Machine-learning estimates, not calculations

| Formula | Symmetry | Case | Functional | Result |
|---|---|---|---|---|
| monoclinic ZrO2 | P21/c | 1NN complex of Ta at a site normally held by Zr with interstitial Cr | ML-predicted HSE06 | binding energy (positive if they attract) (Ta_Zr(+1) + Cr_i(0) → Ta_Zr–Cr_i(+1)) 0.26 eV |
| monoclinic HfO2 | - | one Cu atom in an interstitial position and the Al_Hf substitutional defect side by side | ML-predicted HSE06 | binding energy (attraction positive) for Al_Hf(-1) + Cu_i(+1) → Al_Hf–Cu_i(0) 1.07 eV |
| zinc-blende ZnSe | - | Ta_Zn with a neighbouring V_Zn in the +1 charge state | ML-r2SCAN | kinetic barrier to long-range diffusion 1.77 eV |
| zinc-blende GaSb | - | Al on Ga's site next to S on Sb's site | surrogate HSE06 | binding energy in the neutral charge state 0.21 eV |